Estimates from a network trained on simulations for real and hypothetical materials (not simulated directly)

With ML-r²SCAN+U, we obtain for AgBiCo2F8 (space group Amm2) a distance to the next valence band of its spin of 0.083 eV. Calculations on PaVI6 (space group P-31m) with ML-r²SCAN+U+rVV10 yield a distance to the next valence band of its spin of 0.285 eV. Calculations on Li8V2Co3Ru2O17 (space group P21/m) with ML-r²SCAN+U yield a distance to the next valence band of its spin of 0.034 eV. Calculations on RbLiNp₂S₄ (space group Cmcm, No. 63) with ML-r²SCAN yield a distance to the next valence band of its spin of 0.012 eV. With ML-r²SCAN, we obtain for Ce₃CuSiTe₇ (space group P6₃, No. 173) a distance to the next valence band of its spin of 0.004 eV. Calculations on Li₄YCr₃O₈ (space group P2/m, No. 10) with ML-r²SCAN+U yield a distance to the next valence band of its spin of 0.033 eV. With ML-r²SCAN+U, we obtain for Mn2VSbO6 (space group Pnma) a distance to the next valence band of its spin of 0.001 eV. Calculations on MnV2O6 (space group P-31m) with ML-r²SCAN+U yield a distance to the next valence band of its spin of 0.074 eV. With ML-r²SCAN+U, we obtain for K₂CoZr₃O₈ (space group P1, No. 1) a distance to the next valence band of its spin of 0.077 eV. With ML-r²SCAN+U, we obtain for NaCoRuCl₆ (space group C2, No. 5) a distance to the next valence band of its spin of 0.073 eV. With ML-r²SCAN+U+rVV10, we obtain for CoAl₂Cl₈ (space group C2/c, No. 15) a distance to the next valence band of its spin of 0.005 eV. Calculations on Ba₂CoNbO₆ (space group P6₃/mmc, No. 194) with ML-r²SCAN+U yield a distance to the next valence band of its spin of 0.002 eV. With ML-r²SCAN+U, we obtain for YMnW₂O₈ (space group P1, No. 1) a distance to the next valence band of its spin of 0.777 eV. With ML-r²SCAN+U, we obtain for Co₇Ru₂O₁₂ (space group C2/c, No. 15) a distance to the next valence band of its spin of 0.013 eV. Calculations on Ca₂Mn₃O₈ (space group C2/m, No. 12) with ML-r²SCAN+U yield a distance to the next valence band of its spin of 0.092 eV. With ML-r²SCAN+U, we obtain for CH3GdO7Se (space group P41) a distance to the next valence band of its spin of 0.001 eV. Calculations on CsInNpF6 (space group P-42m) with ML-r²SCAN+rVV10 yield a distance to the next valence band of its spin of 0.063 eV. Calculations on Mn₂PdI₈ (space group P4̄2₁c, No. 114) with ML-r²SCAN+U+rVV10 yield a distance to the next valence band of its spin of 0.007 eV. With ML-r²SCAN+U, we obtain for Na₂CuNiO₃ (space group Pm, No. 6) a distance to the next valence band of its spin of 0.282 eV. Calculations on AgFe₂InSe₄ (space group I4̄2m, No. 121) with ML-r²SCAN yield a distance to the next valence band of its spin of 0.263 eV. With ML-r²SCAN+rVV10, we obtain for I4H16Cl4CuN6 (space group C2/c) a distance to the next valence band of its spin of 0.035 eV. With ML-r²SCAN+U, we obtain for Ca₃Fe₄Ag₄F₂₂ (space group P4̄m2, No. 115) a distance to the next valence band of its spin of 0.003 eV. With ML-r²SCAN, we obtain for LaFeN₂ (space group P1̄, No. 2) a distance to the next valence band of its spin of 0.023 eV. With ML-r²SCAN+rVV10, we obtain for CrAsSe₃ (space group Pnma, No. 62) a distance to the next valence band of its spin of 0.016 eV.